Rough figures, taken from calculations and perturbed at random.

Note on C2/c Bi2Se3O10(110) on C2/c CaAl4O7(11-1): valence band offset (Bi₂Se₃O₁₀ relative to CaAl₄O₇) with approximate r2SCAN+rVV10 with HSE06 band edges is -1.45 eV.
With approximate DFT-HSE06, the pair binding energy (neutral pair from neutral constituents, positive = bound) for Sb_{Si}-Sb_{Si} in Si is about -0.1 eV.
With approximate r2SCAN (Ansatz, unrelaxed), the shift in the Schottky barrier for electrons for the B_Si defect at film site 2 of Si/a-Ti₀.₅₀Si₀.₅₀ interface sample 3 (coordination environment: 4 Ti, 4 Si) is 0.0 eV.
Approximate HSE06 + spin-orbit coupling predicts the conduction band offset (Si₀.₁₂₅Ge₀.₈₇₅ relative to Si₀.₄₀₆₂₅Ge₀.₅₉₃₇₅) for the junction between Si₁₋ₓGeₓ (x = 0.59375) and Si₁₋ₓGeₓ (x = 0.875), strained to Ge (001) to be about 0.12 eV.
Our approximate DFT-HSE06 estimate of the metastable (1+/0) level relative to the valence band maximum for B_{Ga}-F_{N} in Ga1 N1 is about 1.60 eV.
For reference, the approximate DFT-HSE06 pair binding energy (neutral pair from neutral constituents, positive = bound) for Sn_{Ga}-Sn_{Ga} in Ga1 In1 O4 Zn1 (P2/m, alloy in an ordered configuration) is -0.1 eV.
The approximate DFT-HSE06 functional places the (3−/4−) level relative to the valence band maximum for Ba_{Hf}-V_{O} in monoclinic HfO₂ (P2₁/c) (remark: at or just beyond a band edge in HSE06) at 5.8 eV.
For Si_{Ga}-Si_{Ga} in As1 Ga1, the pair binding energy (neutral pair from neutral constituents, positive = bound) at the approximate DFT-HSE06 level of theory is about 0.01 eV.
The valence band offset (CdSe relative to BiVO₄) obtained with approximate r2SCAN+rVV10 with HSE06 band edges for P63mc CdSe(11-20) on C2/c BiVO4(010) is about 1.4 eV.
The table lists the approximate DFT-HSE06 pair binding energy (neutral pair from neutral constituents, positive = bound) for N_{Si}-Sn_{Si} in Si as about 0.6 eV.
The approximate r2SCAN with HSE06 band edges Schottky barrier to the conduction band for ErPt2 on SiGe(110) (remark: this method failed its lab check; 4f levels left out) is 0.60 eV.
In this work, the migration barrier within the (0 0 1) plane for Ar hopping between interstitial positions in 4H-SiC (neutral) (remark: At the highest saddle the closed shell isn't the lowest electronic state) at the approximate DFT-HSE06 level is 2.10 eV.
Question: For vacancy-mediated In diffusion on the Zn sublattice in O1 Zn1 (-1 charge state), what is the max. ETS over solute jumps in approximate DFT-r2SCAN? Answer: 0.6 eV.
Approximate DFT-r2SCAN | N_Ge or N_Si at the interface between Si and the Si₀.₇₅Ge₀.₂₅(001) substrate (0.83×10¹⁴ atoms/cm²) (remark: another sort of site lies lower; the alloy is an ordered stand-in; a nearly equal site gives another shift) | shift in band alignment of silicon with respect to Si₀.₇₅Ge₀.₂₅ | 0.00 eV
What does approximate DFT-HSE06 give for the interface segregation energy E_seg with respect to bulk Si of the Cu interstitial at the interface between the Si layer and the underlying Si₀.₇₅Ge₀.₂₅(001) (1.66×10¹⁴ atoms/cm²) (remark: the alloy is an ordered stand-in)? about 0.0 eV.
[approximate r2SCAN+rVV10 with HSE06 band edges] The Schottky barrier to the valence band for Cmcm HfSi2(001) on P-3m1 La2O3(01-11) (remark: this method failed a lab check: a barrier's change between two metals on one substrate) is about 3.78 eV.
